Machine-learning estimates, not calculations

Task: estimate the ML-estimated HSE result for the Va(Zr)-Cr(i) associate in baddeleyite (ZrO2).
Answer: binding energy Eb for (Va(Zr)-Cr(i))^{×} formed from Va(Zr)′′ + Cr(i)^{••} (positive if bound) 4.63 eV

Q: What does ML-estimated HSE give for As on C's site next to interstitial N in 3C-SiC in F-43m?
A: The binding energy Eb for Fermi energy at mid-gap (positive if bound) is -0.3 eV.

Task: estimate the ML-estimated HSE result for the Cl(N)-Mn(Ga) associate in wurtzite GaN in P6_3mc.
Answer: binding energy Eb for (Cl(N)-Mn(Ga))^{•} formed from Cl(N)^{••} + Mn(Ga)′ (positive if bound) 1.49 eV

Q: What does estimated HSE give for the N(O)-Si(In) associate in InGaZnO4 in P2/m (an ordered alloy)?
A: The binding energy Eb for Fermi energy at the valence band edge (positive if bound) is -1.79 eV.

Q: What does ML-estimated HSE give for the Si(As)-Mn(i) associate in ZB GaAs?
A: The binding energy Eb for Fermi energy at the valence band edge (positive if bound) is 0.93 eV.

Q: What does ML-HSE give for the Ag(Si)-Na(i) associate in α-quartz SiO2?
A: The binding energy Eb for (Ag(Si)-Na(i))′ formed from Ag(Si)′′ + Na(i)^{•} (positive if bound) is 2.85 eV.

Task: estimate the surrogate HSE result for Ag on Al's site next to interstitial vanadium (V, which isn't a vacancy) in wurtzite AlN in P63mc.
Answer: binding energy Eb for neutral pair from neutral constituents (positive if bound) 6.54 eV

Q: What does ML-estimated HSE give for the P(Al)-Sr(Al) associate in corundum (Al2O3)?
A: The binding energy Eb for (P(Al)-Sr(Al))^{•••} formed from P(Al)^{••} + Sr(Al)^{•} (positive if bound) is 0.13 eV.